Sr2Sn(OH)8 [P21/c] was studied in ML-r2SCAN meta-GGA, where its average electron effective mass equals 0.47 mₑ. Within ML-r2SCAN+rVV10 with HSE06 band edges, Mg2GeO4 (111)/Te (10-10) is found to have a valence band offset ΔEv (positive if lower in Te) of -3.56 eV. Within ML-r2SCAN, quasi-harmonic to first order, Y2Co2Cu [C2/c] is found to have a direction-averaged linear expansion coefficient αL(300 K) computed with the r2SCAN functional of 11.9 ppm/°C. C18H14CuN8 [P-1] was studied in ML-r2SCAN+rVV10, where its modulus of rigidity (G) equals 5.4 GPa.